Estimated by a model fitted to DFT

estimated HSE06 predicts that an empty Hf lattice site next to the Al-on-Hf substitution in monoclinic HfO2 has a binding energy (attraction positive) for Al_Hf(0) + v_Hf(0) → Al_Hf–v_Hf(0) of 1.17 eV.
ML-HSE06 predicts that Hf on Al's site next to interstitial Be in θ-Al2O3 has a binding energy (positive if they attract) (Hf_Al(+1) + Be_i(0) → Hf_Al–Be_i(+1)) of 0.91 eV.
ML-predicted HSE06 gives the nearest-neighbour pair of Au at a site normally held by Si and an interstitial K atom in diamond cubic Si a pair binding energy at total charge -1 of 1.02 eV.
ML-predicted HSE06 gives P on Cd's site next to interstitial Na in zinc-blende CdTe a binding energy for P_Cd(-1) + Na_i(+1) → P_Cd–Na_i(0) of 0.61 eV.
ML-predicted HSE06 predicts that a nearest-neighbor pair of Na at a Ga site and C substituting for As in CuAu-type InGaAs2 (an ordered alloy) has a binding energy of the pair in charge state -1 of 0.43 eV.
ML-estimated HSE06 gives P substituting for Hf and the As-on-O substitution side by side in hafnon, HfSiO4 (remark: shallow levels aren't counted) a +1/0 transition level relative to the CBM (downward) of 4.76 eV.
ML-estimated HSE06 gives the nearest-neighbour configuration of Mo occupying one Zn site and interstitial Li in wurtzite ZnO an energy released by the reaction Mo_Zn(+2) + Li_i(+1) → Mo_Zn–Li_i(+3) of -1.03 eV.
surrogate HSE06 predicts that B on Hf's site next to Fe on Hf's site in HfZrO4 (space group Pc) (an ordered alloy) (remark: shallow levels aren't counted) has a thermodynamic +1/0 level above the valence band of 0.87 eV.